Estimated by a model fitted to DFT

| Compound | Theory | Remark | Result |
|---|---|---|---|
| bct In(110) on top of cubic CsBr(110) | estimated r2SCAN+rVV10 | this method failed a lab check: work of separation | interface separation energy 0.29 J m⁻² |
| Cmcm FeAl6(001) on P63/mmc Ti3Al(10-10) | estimated r2SCAN+rVV10 | - | interface separation energy 3.83 J m⁻² |
| wurtzite-structured AlN(10−10) covered by Sb(0001) | estimated r2SCAN+rVV10 | this method failed its lab check | work of interfacial separation per unit area 0.7 J m⁻² |
| t-HfO<sub>2</sub>(001) on top of tetragonal MnO<sub>2</sub>(100) | estimated r2SCAN+rVV10 | - | interface separation energy 1.89 J m⁻² |
| cubic MgSe(100) on top of tetragonal Ba<sub>4</sub>Sb<sub>2</sub>O(001) | estimated r2SCAN+rVV10 | - | interface separation energy 0.64 J m⁻² |
| tetragonal La<sub>2</sub>O<sub>2</sub>Te(102) on top of orthorhombic CsPbBr<sub>3</sub>(010) | estimated r2SCAN+rVV10 | - | interface separation energy 0.79 J m⁻² |
| cubic ThN(100) on top of cubic TlBr(110) | estimated r2SCAN+rVV10 | this method failed a lab check: work of separation | interface separation energy 0.98 J m⁻² |
| hexagonal NiAs(10-10) on top of hexagonal Dy(0001) | estimated r2SCAN+rVV10 | - | interface separation energy 3.23 J m⁻² |
| orthorhombic TiGe<sub>2</sub>(111) on top of monoclinic CuAl(001) | estimated r2SCAN+rVV10 | - | interface separation energy 2.37 J m⁻² |
| cubic TmMg(110) on top of cubic V<sub>3</sub>Ge(110) | estimated r2SCAN+rVV10 | - | interface separation energy 3.12 J m⁻² |
| hexagonal MoP(10-10) on top of chalcopyrite CuAlTe<sub>2</sub>(110) | estimated r2SCAN+rVV10 | this method failed a lab check: work of separation | interface separation energy 0.84 J m⁻² |
| cubic Pd<sub>3</sub>Sn(110) on top of tetragonal SrAu<sub>2</sub>O<sub>4</sub>(110) | estimated r2SCAN+rVV10 | this method failed a lab check: work of separation | interface separation energy 2.42 J m⁻² |
| monoclinic Pt<sub>3</sub>Si(110) on top of tetragonal SrCu<sub>2</sub>O<sub>2</sub>(100) | estimated r2SCAN+rVV10 | this method failed a lab check: work of separation | interface separation energy 1.92 J m⁻² |
| I41/amd Sn(110) on I41/amd ScVO4(100) | estimated r2SCAN+rVV10 | this method failed a lab check: work of separation | interface separation energy 0.52 J m⁻² |
| tetragonal FeNi(100) on top of hexagonal Nb<sub>3</sub>Se<sub>4</sub>(10-10) | estimated r2SCAN+rVV10 | - | interface separation energy 2.1 J m⁻² |
| orthorhombic SrSn(111) on top of cubic BaSe(100) | estimated r2SCAN+rVV10 | this method failed a lab check: work of separation | interface separation energy 0.45 J m⁻² |